ML-r2SCAN with hybrid band edges, after melting in r2SCAN gives the interface between amorphous La₀.₉Y₀.₁O₁.₅ and SiGe (remark: this method failed a lab check) an electron barrier of 2.15 eV. ML-r2SCAN with hybrid band edges gives amorphous B1O0.91N0.39 on 4H-SiC (remark: a learned potential made the glass; this method failed a lab check) an electron barrier of 3.44 eV. ML-r2SCAN with hybrid band edges predicts that the interface between amorphous Al₀.₉Bi₀.₁O₁.₅ and 4H-SiC (remark: a learned potential made the glass; this method failed a lab check) has an electron barrier of 0.61 eV. ML-r2SCAN with hybrid band edges predicts that the interface between amorphous Ca₂Sm₂O₅ and Si (remark: a learned potential made the glass; this method failed a lab check; 4f levels left out) has an electron barrier of 1.33 eV. ML-r2SCAN with hybrid band edges gives the interface between amorphous ScErO₃ and GaN (remark: a learned potential made the glass; this method failed a lab check; 4f levels left out) an electron barrier of 1.56 eV. ML-r2SCAN with hybrid band edges predicts that the interface between amorphous Ti₀.₇Ga₀.₃O₁.₈₅ and 1L MoS₂ (remark: a learned potential made the glass; this method failed a lab check) has an electron barrier of 0.73 eV. ML-r2SCAN with hybrid band edges predicts that the interface between amorphous Al₀.₈La₀.₂O₁.₅ and Ge (remark: a learned potential made the glass; this method failed a lab check) has an electron barrier of 2.96 eV. ML-r2SCAN with hybrid band edges predicts that the interface between amorphous Al₀.₅Ba₀.₅O₀.₉₁N₀.₂₃ and Si₃Ge (remark: a learned potential made the glass; this method failed a lab check) has an electron barrier of 1.29 eV. ML-r2SCAN with hybrid band edges gives amorphous Zr0.9Nb0.1O1.49N0.37 on GaN (remark: a learned potential made the glass; this method failed a lab check) an electron barrier of 0.65 eV. ML-r2SCAN with hybrid band edges predicts that the interface between amorphous Y₀.₇Al₀.₃O₁.₀₉N₀.₂₇ and Si (remark: a learned potential made the glass; this method failed a lab check) has an electron barrier of 1.48 eV. ML-r2SCAN with hybrid band edges gives the interface between amorphous Si₀.₇Mg₀.₃O₁.₇ and 1L WS₂ (remark: a learned potential made the glass; this method failed a lab check) an electron barrier of 2.51 eV. ML-r2SCAN with hybrid band edges predicts that amorphous La0.8Sm0.2O1.1 on monolayer WSe2 (remark: a learned potential made the glass; this method failed a lab check; 4f levels left out) has an electron barrier of 2.84 eV. ML-r2SCAN with hybrid band edges predicts that the interface between amorphous Ba₀.₇B₀.₃O₁.₁₅ and Si (remark: a learned potential made the glass; this method failed a lab check) has an electron barrier of 1.31 eV. ML-r2SCAN with hybrid band edges gives amorphous Ga0.7Zr0.3O1.65 on GaN (remark: a learned potential made the glass; this method failed a lab check) an electron barrier of 0.91 eV. ML-r2SCAN with hybrid band edges gives amorphous Zn0.7Be0.3O1 on GaN (remark: a learned potential made the glass; this method failed a lab check) an electron barrier of 0.17 eV. ML-r2SCAN with hybrid band edges predicts that amorphous Al0.6Sc0.4O0.91N0.39 on 4H-SiC (remark: a learned potential made the glass; this method failed a lab check) has an electron barrier of 0.63 eV. ML-r2SCAN with hybrid band edges gives the interface between amorphous Lu₀.₈Ta₀.₂O₁.₇ and Ge (remark: a learned potential made the glass; this method failed a lab check) an electron barrier of 2.74 eV. ML-r2SCAN with hybrid band edges predicts that the interface between amorphous Pb₀.₈Ti₀.₂O₂ and 4H-SiC (remark: a learned potential made the glass; this method failed a lab check) has an electron barrier of -0.59 eV. ML-r2SCAN with hybrid band edges gives the interface between amorphous Ca₂Nb₂O₇ and Si (remark: a learned potential made the glass; this method failed a lab check) an electron barrier of 0.80 eV. ML-r2SCAN with hybrid band edges predicts that the interface between amorphous Ga₀.₉Ca₀.₁O₁.₄₅ and GaN (remark: a learned potential made the glass; this method failed a lab check) has an electron barrier of 0.49 eV. ML-r2SCAN with hybrid band edges gives the interface between amorphous Pr₀.₈B₀.₂O₁.₅ and 4H-SiC (remark: a learned potential made the glass; this method failed a lab check; 4f levels left out) an electron barrier of 0.31 eV. ML-r2SCAN with hybrid band edges predicts that amorphous Al0.8Si0.2O1.6 on Si (remark: a learned potential made the glass; this method failed a lab check) has an electron barrier of 1.74 eV. ML-r2SCAN with hybrid band edges gives amorphous Hf0.6Al0.4O1.1N0.47 on Ge (remark: a learned potential made the glass; this method failed a lab check) an electron barrier of 2.13 eV. ML-r2SCAN with hybrid band edges gives amorphous Nb0.9Si0.1O2.1N0.23 on InAs (remark: a learned potential made the glass; this method failed a lab check) an electron barrier of 1.90 eV.